Estimates, from a fitted model

Columns: ML-estimated fundamental band gap [eV]; ML-estimated melting point [K]; ML-estimated shear modulus [GPa]
Mn$_4$P$_2$Br$_3$ 2.16 1000 17
Ba3Ho4Pb3S15 1.93 1500 28
Ag2TeSe3 1.21 700 10
HgMgS$_4$Sn 2.23 1100 21
Nb$_2$S$_4$O$_{13}$ (Pc) 3.41 690 18
Li$_{0.5}$ZnGeGa$_{0.5}$N$_3$ 3.02 1600 90
Cd$_3$AsSe$_4$Cl 2.20 970 14
Y$_2$Rb$_2$SiS$_4$O$_{14}$ 6.05 1100 23
AgBr$_6$ErRb$_2$ (Fm-3m) 3.96 920 9
ZrLi$_2$SeO$_6$ 4.15 1400 77
In4SiC4 1.37 1100 55
Cs2Si3(BiS5)2 2.13 1000 13
Pt$_{0.2}$Pd$_{0.8}$S$_2$ 0.66 1100 29
Ce$_{1.95}$Nd$_{0.05}$O$_3$ 2.53 2500 52
ZnMnHo$_2$O$_6$ 2.25 1900 73
H$_6$PtI$_2$N$_2$ 1.85 600 7.8
Cu$_{3.8}$Ag$_{0.2}$Sn$_7$O$_{16}$ 2.21 1600 58
Ti$_{1.015}$S$_{1.96}$Se$_{0.04}$ 0.69 1400 28
Cu$_3$TaS$_{3.91}$Se$_{0.09}$ 2.78 1400 24
InSb$_{0.99}$Bi$_{0.01}$ 0.17 790 22
Sb$_8$Al$_4$HgTe$_4$Se$_3$ 0.95 960 15
Al$_5$Ga$_2$F$_{21}$ 10.16 1100 59
MoNaRbO$_4$ 4.54 1100 16
SnNa$_2$S$_3$ 2.73 950 12
Pb$_{0.6}$I$_2$Cd$_{0.4}$ 2.64 660 7.7
O$_{1.5}$S$_{0.5}$Sn 2.75 1500 49
AgBiRb$_2$Cl$_6$ 2.67 760 9
TlTmS$_2$ 1.99 1600 28
TbNO3 3.51 1100 32
K$_3$Si$_2$SbSe$_7$ 2.06 880 9
CuHgSe$_{0.2}$S$_{0.8}$Br 1.72 850 14